Estimates, from a fitted model

For each compound: ML-estimated highest phonon frequency [cm^-1]; ML-estimated formation enthalpy [eV/atom]; ML-estimated thermal conductivity [W/m·K]
Pd5Si2 | 378 -0.65 21.3
NdInNi | 195 -0.51 10.0
K2CaO2 | 358 -2.08 3.65
Ca1.92Sr0.08TiO4 | 744 -3.43 2.54
GaInS5Zn2 | 412 -0.89 2.67
MgZr3N4 | 568 -1.82 39.3
EuF10 | 923 -1.47 1.46
LiFeNbHO5 | 1560 -2.18 2.91
SrGa2P2 | 342 -0.82 5.9
CaIr0.51Pt0.49O3 | 677 -1.89 4.43
Fe0.9Ni0.1 | 315 -0.01 54
HFeS2 | 1389 -0.41 7.1
LiV(TiO3)2 | 781 -3.01 3.86
ZnSi2Ni2O7 | 1004 -2.30 4.01
Nb6Cu8O23 | 839 -1.96 3.11
Al2Se2O9 | 1030 -1.80 4.74
Sn3PO5Cl | 990 -1.74 1.61
PbMo0.5W0.5O4 | 939 -1.87 1.44
Ca2FeF6 | 495 -3.61 2.40
Al0.89Ga0.11N | 795 -1.55 26.3
Sr4FeSbO8 | 691 -2.64 2.15
La0.45Pb0.55MnO3 | 634 -2.24 7.3
K3Ti3Se6BrO22 | 911 -1.70 1.46
Sr5CuO6 | 490 -2.69 2.56
RhAsO4 (P4_2/mnm) | 839 -1.21 13.5
GdO | 293 -3.13 16.0
Cu2WO5 | 960 -1.50 2.36
Li7Cd3PN6 | 772 -0.47 3.78
HfMnSb1.97P0.03 | 211 -0.47 10.0
F (Cmce) | 1147 -0.22 2.34
Ca3Fe2WCl2O8 | 825 -2.50 2.98
Ca0.1Eu0.9Cl2 | 236 -2.77 1.10